Estimates, from a fitted model

Columns: ML-estimated highest phonon frequency [cm^-1]; ML-estimated volume per atom [Å³]; ML-estimated heat conductivity [W/m·K]
HfS0.95Se1.05 | 310 23.7 5.9
Bi1.3Sb0.7Te3 | 150 33.0 1.2
Al0.6B0.4P (#216) | 680 16.70 39
CsAuC2N2 | 2300 25.8 1.4
TiNi4As2 (titanium nickel arsenide) (#136) | 330 12.79 6.2
LiGaPHO5 | 2200 9.46 3.0
Pr7AlP2O17 | 990 14.32 1.5
Hg0.92Cd0.08Te (mercury cadmium telluride) | 150 33.6 1.0
K3LaCd3Fe3P6 | 370 23.0 2.5
MnCoF6 | 600 12.02 2.8
Ge2H2O3 | 2100 13.27 2.2
CeBH6 | 2400 9.21 3.4
GdCr2Si2C | 610 13.99 8
K2RbBiSF12 | 750 16.02 0.57
Gd2CaBa4MnO10 | 650 16.24 1.4
Co2.43Al0.57O4 (cobalt aluminum oxide) | 710 9.24 9
Ti3Sn2P2Se9 | 400 23.6 1.1
Bi4Ru3O12 (bismuth ruthenium oxide) | 650 12.64 3.0
Mg2As0.5P1.5O7 | 1200 11.07 3.4
Na3Ba2NbN4 (sodium barium niobium nitride) | 730 18.11 2.0
Ga2NiSe4 (gallium nickel selenide) | 310 22.4 3.7
SrMnH9 (strontium manganese hydride) | 2100 9.01 2.2
CO3 | 1900 14.00 3.9
Zn3Al2P4 (zinc aluminum phosphide) (#15) | 430 18.67 4.1
In0.04Ga0.96N (indium gallium nitride) | 700 11.66 52
Co2PHO5 | 2600 10.99 3.4
KFe2P2 (potassium iron phosphide) (#139) | 430 18.48 6.9
Mn2Bi2S5 (manganese bismuth sulfide) | 300 22.3 1.2
Na4CdP2 | 340 26.6 2.1
CaZrGe3O9 | 910 13.50 2.8
Li2SnO2.4Te0.6 | 720 15.27 2.7
CsMnH2OF4 (#15) | 2100 14.14 1.1